Estimated by a model fitted to DFT

## Pd (100) with an YPt3 (110) overlayer
surrogate r2SCAN+rVV10 results
work of separation (WoS): 3.88 J/m^2

## Fm-3m HoS(100) on Pm-3m SrTl(110)
surrogate r2SCAN+rVV10 results
work of separation (WoS): 1.06 J/m^2

## NbSb2 (001) with a Na (110) overlayer
surrogate r2SCAN+rVV10 results
work of separation (WoS): 1.47 J/m^2

## Sr3P2O8 (01-12) with an Au (100) overlayer
surrogate r2SCAN+rVV10 results
remark: this method failed a lab check: work of separation
work of separation (WoS): 0.68 J/m^2